Properties predicted by machine learning for known or invented materials.

compound & space group & system & theory & result \\
\hline
(401) Sc5SiSe5 surface & Cm, monoclinic & - & ML-r2SCAN meta-GGA & adsorption energy of NH3 by r2SCAN -0.99 eV \\
Fe3Ir2In4Zn & P4/mmm & (001) surface & ML-RPBE & adsorption energy of H by RPBE -0.12 eV \\
(100) AuS2 surface & Pa-3, cubic & - & an ML model of the study of adsorption in HSE06+D4 (starting from r2SCAN's structures) & adsorption energy of CO by HSE06+D4 -0.36 eV \\
(101) Li3Ag4CuCd4In8S20 surface & I-4, tetragonal & - & an ML model of the study of adsorption in HSE06+D4 (starting from r2SCAN+rVV10's structures) & adsorption energy of S by HSE06+D4 0.25 eV \\
(0001) Gd3Mg2ZnPd5 surface & R3m, rhombohedral & - & an ML model of the study of adsorption in HSE06 (starting from r2SCAN's structures) & adsorption energy of H by HSE06 -0.55 eV \\
Na3TlAu6Se5 & P31m & (10-11) surface & an ML model of the study of adsorption in HSE06 (starting from r2SCAN+rVV10's structures) & adsorption energy of CO by HSE06 -0.36 eV \\
(10-14) CuHfSnO5 surface & R3, rhombohedral & - & ML-r2SCAN meta-GGA & adsorption energy of CH3 by r2SCAN -0.21 eV \\
(001) Rh5Al6 surface & Immm, orthorhombic & - & ML-BEEF-vdW, on RPBE's structures & adsorption energy of S by BEEF-vdW -1.22 eV \\
(11-26) HfMn6GaGe5 surface & P6mm, hexagonal & - & ML-r2SCAN meta-GGA & adsorption energy of COOH by r2SCAN -1.82 eV \\
(111) Nb3Pd3C surface & Fd-3m, cubic & - & ML-RPBE & adsorption energy of H by RPBE -0.72 eV \\
Ta10B6Ir3Pd4Pt2 & P4/mbm & (001) surface & an ML model of the study of adsorption in HSE06+D4 (starting from r2SCAN's structures) & adsorption energy of S by HSE06+D4 -1.97 eV \\
(10-10) niobium(III) nitride surface & P63mc, hexagonal & - & ML-r2SCAN meta-GGA & adsorption energy of H by r2SCAN -0.97 eV \\
(100) AcGe2 surface & I41/amd, tetragonal & - & an ML model of the study of adsorption in HSE06+D4 (starting from r2SCAN's structures) & adsorption energy of H by HSE06+D4 -0.11 eV \\
(001) Mn2FeMg4Pb surface & Pmmn, orthorhombic & - & an ML model of the study of adsorption in HSE06+D4 (starting from r2SCAN+rVV10's structures) & adsorption energy of CO by HSE06+D4 -1.04 eV \\
(301) Pt2Cu5Au surface & I4/mmm, tetragonal & - & an ML model of the study of adsorption in HSE06 (starting from r2SCAN+rVV10's structures) & adsorption energy of S by HSE06 -1.40 eV \\
CuMnZrS4 & Imma & (013) surface & ML-BEEF-vdW, on RPBE's structures & adsorption energy of N by BEEF-vdW 1.04 eV \\
(211) La2UTc2 surface & P4/mbm, tetragonal & - & ML-RPBE & adsorption energy of H by RPBE -0.69 eV \\
(001) Sc3PTe3 surface & P21/m, monoclinic & - & ML-RPBE & adsorption energy of OOH by RPBE 3.36 eV \\
(311) PtNi3La2 surface & C2/m, monoclinic & - & an ML model of the study of adsorption in HSE06 (starting from r2SCAN's structures) & adsorption energy of N by HSE06 -1.15 eV \\
(130) BeHfTe surface & Cmcm, orthorhombic & - & ML-BEEF-vdW, on RPBE's structures & adsorption energy of CO by BEEF-vdW -1.45 eV \\
LaNiSi3 & I4mm & (100) surface & ML-r2SCAN meta-GGA & adsorption energy of H by r2SCAN -0.34 eV \\
Fe3Ir2 & I4/mmm & (100) surface & ML-RPBE & adsorption energy of OH by RPBE -0.42 eV \\
Ba3Sn4Ge2 & C2/m & (010) surface & ML-RPBE & adsorption energy of OH by RPBE -0.97 eV \\
(2-1-12) Be6Al5In5Re4 surface & P-31m, trigonal & - & an ML model of the study of adsorption in HSE06 (starting from r2SCAN's structures) & adsorption energy of H by HSE06 -0.70 eV \\
(001) Na5Co2S5 surface & I4mm, tetragonal & - & ML-BEEF-vdW, on RPBE's structures & adsorption energy of CO by BEEF-vdW -0.29 eV \\
(001) BaRh2InGa surface & P4/nmm, tetragonal & - & ML-r2SCAN meta-GGA & adsorption energy of C by r2SCAN 2.89 eV \\
Co21Al2B6 & Fm-3m & (100) surface & ML-r2SCAN meta-GGA & adsorption energy of COOH by r2SCAN -1.83 eV \\
(103) LaV2B6 surface & Immm, orthorhombic & - & ML-RPBE & adsorption energy of CO by RPBE -1.59 eV \\
(001) tungsten monophosphide surface & P4/nmm, tetragonal & - & ML-RPBE & adsorption energy of C by RPBE 2.48 eV \\
(310) ScRhGa3 surface & Pm-3m, cubic & - & ML-RPBE & adsorption energy of H by RPBE -0.30 eV \\
(102) AgBS2 surface & I-42d, tetragonal & - & ML-r2SCAN meta-GGA & adsorption energy of F by r2SCAN 0.00 eV \\
(10-14) Zr6IrIn surface & R-3, rhombohedral & - & an ML model of the study of adsorption in HSE06 (starting from r2SCAN's structures) & adsorption energy of H by HSE06 -1.20 eV \\